Estimates for ideal, clean interfaces

Q: What does ML-estimated r²SCAN+rVV10 give for Pnma Ir2Si(001) on I4/mmm Pt2Si(101)?
A: The ideal work of separation (W_sep) is 3.01 J/m2.

Q: What does ML-estimated r²SCAN+rVV10 give for Fm-3m La(100) on P4/mmm BaNb4O6(001)?
A: The ideal work of separation (W_sep) is 2.48 J/m2.

Q: What does ML-estimated r²SCAN+rVV10 give for Pd3B(010) on a CeO2(110) substrate (remark: this method failed a lab check: work of separation)?
A: The ideal work of separation (W_sep) is 1.38 J/m2.

Task: estimate the ML-estimated r²SCAN+rVV10 result for W(110) on MgB-ended MgB2(10−14) (aluminium diboride structure) (remark: this method has passed no lab check, and failed one on pairs that react).
Answer: separation work 3.38 J/m2